Approximate values from a learned model for possibly hypothetical materials:

Cu1 Pt2 Sc1 (space group P4/mmm)
functional: ML-r²SCAN
imaginary part of the interband dielectric function at 3 eV: 20